formula  space group  case  method  specific surface energy [J/m^2]
(010) Na$_5$MnCrNiF$_{12}$ surface  P-1  -  ML-r2SCAN  0.5
Tc3Cu  P63/mmc  (11-20) surface  ML-r2SCAN  2.7